Calculated results with some random noise added

A complex of gallium on the silicon site and magnesium substituting for silicon in 4H-SiC was studied in approximate HSE06, where its pair binding energy at total charge 0 equals 0.37 eV. C on O's site next to Si on Ga's site in β-Ga2O3 was studied in approximate HSE06 (remark: C_O–Si_Ga(+5) may not be converged), where its reaction energy gain for C_O(+4) + Si_Ga(+1) → C_O–Si_Ga(+5) equals -1.24 eV. Within approximate HSE06, the La_Zr-H_i pair in HfZrO4 (Pc) (an ordered alloy) is found to have a binding energy (positive if they attract) (La_Zr(-1) + H_i(-1) → La_Zr–H_i(-2)) of 0.6 eV. Scandium substituting for aluminum next to a vacancy on the aluminum site in wurtzite AlN was studied in approximate HSE06 (remark: Sc_Al–v_Al can rearrange into a lower defect; v_Al can rearrange into a lower defect), where its binding energy, neutral complex from neutral partners equals 0.14 eV.